Estimates, from a fitted model

Columns: ML-estimated band gap [electron-volts]; ML-estimated thermal conductivity [W m⁻¹ K⁻¹]; ML-estimated enthalpy of formation [eV/atom]
Cs0.4Rb1.6Pd3S4: 1.63 1.5 -0.80
InP0.95Sb0.05: 1.23 21 -0.33
LiGaCd2O4: 3.11 8 -1.79
Gd0.99Ce0.01I3: 3.28 0.71 -1.58
Sr3Bi2SeO9: 2.83 1.1 -2.06
NaI0.97F0.03: 5.77 1.4 -1.51
Co2.8In0.2O4: 1.44 8 -1.36
AuAgO4: 1.27 8 0.01